formula; symmetry; system; functional; remark; result
TbPtSb; No. 216; Tb monovacancy (V(Tb)); ML-r2SCAN with HSE06 band edges; "further charges may be stable; 4f levels left out"; charge-state transition level (0/-) referenced to the VBM 0.0 eV
Cu2CdSnTe3S; Cm; N on S's site, in the growth that favours it most; ML-r2SCAN+rVV10 with HSE06 band edges; further charges may be stable; formation energy (EF = Eg/2) 2.6 eV